the orthorhombic barium pyrophosphate (011) surface (from the bulk band edges) was studied in ML-HSE06 hybrid DFT, where its E_vac − E_VBM equals 5.85 eV.

melt-quenched amorphous Si19.7Al9.2Ta5.1O66 was studied in ML-r2SCAN meta-GGA (remark: a learned potential made the glass), where its DC dielectric constant equals 5.65.

melt-quenched amorphous CaSi (atomic ratio Ca:Si = 54:46) was studied in ML-r2SCAN meta-GGA (remark: a learned potential made the glass; the modulus is about 15% above a fully relaxed glass's), where its modulus of elasticity in tension equals 45.3 GPa.

Within ML-r2SCAN+rVV10, a trigonal HfS2(0001)/4H SiC(11-20) junction (remark: this method failed a lab check) is found to have a W_sep of 0.46 J/m².